Estimated by a model fitted to DFT

With estimated r2SCAN+rVV10, we obtain for SnO$_{2}$(110) on top of Ag$_{2}$GeS$_{3}$(100) a work of separation of 0.43 J/m².
With estimated r2SCAN+rVV10, we obtain for Zn(0001) on top of CdCN$_{2}$(11$\bar{2}$0) (remark: this method failed a lab check: work of separation) a work of separation of 0.77 J/m².
Calculations on R-3m Ti5Al2C3(0001) on Pm-3m MgPd(110) with estimated r2SCAN+rVV10 yield a work of separation of 3.24 J/m².
With estimated r2SCAN+rVV10, we obtain for VIr$_{3}$(100) on top of CaSe(100) (remark: this method failed a lab check: work of separation) a work of separation of 1.53 J/m².
With estimated r2SCAN+rVV10, we obtain for La(111) on top of Sr-terminated orthorhombic perovskite-type SrHfO$_{3}$(010) (remark: this method failed a lab check: a work of adhesion's change between two substrates) a work of separation of 1.26 J/m².
With estimated r2SCAN+rVV10, we obtain for YH$_{2}$(111) on top of Ba$_{3}$P$_{2}$O$_{8}$(0001) (remark: this method failed a lab check: work of separation) a work of separation of 0.26 J/m².
Calculations on Pt(111) on top of Pd$_{3}$B(010) with estimated r2SCAN+rVV10 yield a work of separation of 3.06 J/m².
Calculations on YZn(110) on top of rhombohedral Ga$_{2}$O$_{3}$(0001) with estimated r2SCAN+rVV10 (remark: this method failed a lab check: work of separation) yield a work of separation of 2.69 J/m².
With estimated r2SCAN+rVV10, we obtain for I4/mmm Pa(110) on P42/mnm TaO2(110) a work of separation of 3.36 J/m².
Calculations on P4/mmm NbIr(101) on P4/mbm RbAlF4(111) with estimated r2SCAN+rVV10 (remark: this method failed a lab check: work of separation) yield a work of separation of 0.69 J/m².
With estimated r2SCAN+rVV10, we obtain for LaSF(001) on top of Rb$_{3}$AuO(100) a work of separation of 0.54 J/m².
With estimated r2SCAN+rVV10, we obtain for CaTi$_{2}$O$_{4}$(001) on top of HfTe$_{2}$(0001) a work of separation of 1.15 J/m².
With estimated r2SCAN+rVV10, we obtain for Ba$_{4}$Ta$_{2}$O$_{9}$(10$\bar{1}$2) on top of InGaSb$_{2}$(001) [zincblende (100)] a work of separation of 0.77 J/m².
With estimated r2SCAN+rVV10, we obtain for hexagonal C(0001) on top of Ge$_{2}$ON$_{2}$(100) (remark: this method failed a lab check: work of separation) a work of separation of 0.36 J/m².
Calculations on Imm2 Cu2GeTe3(101) on F-43m ZnS(111)A with estimated r2SCAN+rVV10 (remark: this method failed a lab check: work of separation) yield a work of separation of 0.69 J/m².
Calculations on P63/mmc Sr(10-11) on I4/mmm Gd2BiO2(001) with estimated r2SCAN+rVV10 yield a work of separation of 2.07 J/m².
With estimated r2SCAN+rVV10, we obtain for RuAl(110) on top of Sc$_{2}$C(0001) a work of separation of 3.77 J/m².
With estimated r2SCAN+rVV10, we obtain for Al(111) on top of WC-terminated ζ-Fe2N-type W$_{2}$C(110) (remark: this method has passed no lab check, and failed one on pairs that react) a work of separation of 3.42 J/m².
With estimated r2SCAN+rVV10, we obtain for Fm-3m Fe3Al(100) on F-43m AlSb(110) (remark: this method failed a lab check: work of separation) a work of separation of 2.04 J/m².
With estimated r2SCAN+rVV10, we obtain for Rb$_{2}$O(111) on top of KSmS$_{2}$(0001) a work of separation of 0.59 J/m².
With estimated r2SCAN+rVV10, we obtain for CuZn(110) on W2C(111) (ζ-Fe2N structure) (remark: this method has passed no lab check, and failed one on pairs that react) a work of separation of 3 J/m².
With estimated r2SCAN+rVV10, we obtain for V$_{3}$B$_{4}$(110) on top of Pd$_{13}$Te$_{3}$(100) a work of separation of 3.65 J/m².
Calculations on I4/mcm RbN3(001) on I4/mmm Ba2ZnN2(001) with estimated r2SCAN+rVV10 yield a work of separation of 0.51 J/m².
With estimated r2SCAN+rVV10, we obtain for Sb(0001) on top of C40-type TaSi$_{2}$(0001) (remark: this method has passed no lab check, and failed one on pairs that react) a work of separation of 1.22 J/m².